Estimates only: a machine-learned model predicted what each named method would give, and no value below is a calculation or measurement. Some random noise has been added.

Our ML-estimated r2SCAN+rVV10 estimate of the interfacial work of separation for the In(101)/NaF(001) (rock salt type) stack with H at a dose of 2.6e14 cm^-2 between the layers (remark: this method failed a lab check: a work of adhesion's change between two substrates) is 0.2 J/m2.
Evaluating the relaxed interfacial work of separation for the Nb(110)/SrO-ended SrTiO3(001) (cubic perovskite type) junction incorporating 10.5 B atoms per square nanometre (remark: not checked against measurements) with ML-estimated r2SCAN gives about 1.4 J/m2.
Based on ML-estimated r2SCAN, the work of separation after relaxation for the Cd(0001)/V-ended SrVO3(001) (cubic perovskite type) interface after the addition of 8.2 atoms/nm² of Mg (remark: not checked against measurements) is estimated at 1.0 J/m2.
Method: ML-estimated r2SCAN+rVV10; property: work of separation after relaxation; structure: a layer of Pd(111) on a substrate of HfO2(210) (polar orthorhombic hafnia structure) with C at a dose of 4.4e14 cm^-2 sandwiched between them (remark: this method failed a lab check: a work of adhesion's change between two substrates); value: 1.2 J/m2.
The value we adopt for the ML-estimated r2SCAN relaxed separation work (lower of the values for leaving the impurity on the film or on the substrate) of PtCoO2(11-20) (delafossite type) covered first with an amount of Mn equivalent to 0.89 ML and then with Pd(111) (remark: not checked against measurements) is 3.9 J/m2.
The relaxed film-substrate work of separation for Sn(100) on LiTaO3(10-10) (lithium niobate type) with 5.7 O atoms per square nanometre between them (remark: not checked against measurements), according to ML-estimated r2SCAN, is 0.50 J/m2.
According to ML-estimated r2SCAN+rVV10, the relaxed work of adhesion for TiN(001) on TiO2-ended SrTiO3(001) (cubic perovskite type) with a sheet density of 5.3e14 Ti atoms per cm² trapped beneath the film (remark: this method failed a lab check: a work of adhesion's change between two substrates) equals 1.8 J/m2.
Using ML-estimated r2SCAN+rVV10, we find that the relaxed separation energy per unit area for PdCoO2(01-12) (delafossite type) covered first with 12.8 atoms/nm² of C and then with Fe(110) (remark: this method has passed no lab check, and failed one on pairs that react) is about 1.9 J/m2.
Based on ML-estimated r2SCAN+rVV10, the impurity-modified work of separation for N-ended TaN(11-21) (ε-TaN structure) covered first with 2.9 O atoms per square nanometre and then with Ni(001) (remark: this method has passed no lab check, and failed one on pairs that react) is estimated at 2.7 J/m2.
If you need the separation energy per unit area (after relaxation, impurity kept on the side that minimizes the energy) for an overlayer of V(110) on LaAlO3(11-20) (rhombohedral perovskite type) with 4.9 atoms of Mn per square nanometre at the buried interface (remark: not checked against measurements), ML-estimated r2SCAN gives about 1.76 J/m2.
